Approximate values: calculated results with some random noise added.

Using approximate DFT (r2SCAN), we find that the lowest energy found at a separation of 4.56 Å relative to the nearest-neighbor pair (charge state -2) for Y on the Zr site adjacent to Ga on the Zr site (YZr–GaZr) in baddeleyite (ZrO2) is 0.24 eV.
When the GaP/Si(001) heterojunction with Ge replacing an interfacial Si atom (0.84×10¹⁴ cm⁻²) is treated with approximate DFT (r2SCAN), the E(impurity at interface) − E(impurity in bulk Si) is 0.02 eV.
The entry for Li on Al's site next to Si on Al's site in wurtzite AlN (P63mc) records the approximate PBE0 charge-state transition level (-/0) referenced to the VBM as about 1.58 eV.
The metastable charge-state transition level (0/+) under the CBM obtained with approximate hybrid DFT (HSE06) for H in an interstitial position adjacent to a Si-on-Hf antisite (H_{i}–Si_{Hf}) in zircon-type HfSiO4 is about 2.62 eV.
With the approximate DFT (r2SCAN) functional, the dopant energy on the N lattice site in the second GaN atomic layer from the interface, relative to the primary interface site for Sb in place of N at the interface of In0.25Ga0.75N on GaN(0001) (2.85×10¹⁴ per cm²) works out to 0.47 eV.
For reference, the approximate r2SCAN+rVV10 with HSE06 band edges barrier height for holes going from CaSnO3 to CaBr2 for a CaSnO3(100) (Pnma)/CaBr2(010) (Pnnm) junction is about -0.75 eV.
For the metastable charge-state transition level (3+/4+) under the CBM for Ta on the Hf site adjacent to S on the O site (TaHf–SO) in monoclinic HfO2 (P2_1/c) (remark: a level of S_O–Ta_Hf may be missing), the approximate hybrid DFT (HSE06) value is 4.38 eV.
Approximate HSE06 with spin–orbit coupling predicts the barrier height for electrons going from InP to In0.375Al0.1875Ga0.4375As0.6875P0.3125 for InP/In0.375Al0.1875Ga0.4375As0.6875P0.3125 on InP(001) to be 0.10 eV.
According to approximate r2SCAN+rVV10 with HSE06 band edges, the barrier height for electrons going from PtSe2 to PdSe2 for monolayer PdSe2 stacked on monolayer PtSe2 equals about 0.1 eV.
For a system consisting of Y on the La site adjacent to Sr on the La site (YLa–SrLa) in A-La2O3, the approximate PBE0 binding energy Eb for (Sr_{La}–Y_{La})^{×} formed from Sr_{La}^{×} + Y_{La}^{×} (positive means attraction) is -0.1 eV.
The predicted migration barrier ΔEm in all three dimensions (upper limit) for Au migration by the interstitial mechanism in AlN (P63mc, wurtzite, charge +1), using approximate DFT (r2SCAN), is 1.4 eV.
Property: barrier to long-range migration in three dimensions; system: Zr_{i} diffusion in rhombohedral LaAlO3 (R-3c, 4+ charge state) (remark: In r2SCAN a form with the displaced host atom further from the guest, or the host further rearranged, lies up to 0.5 eV below the lowest compact form); approximate DFT (r2SCAN) value: about 2.9 eV.
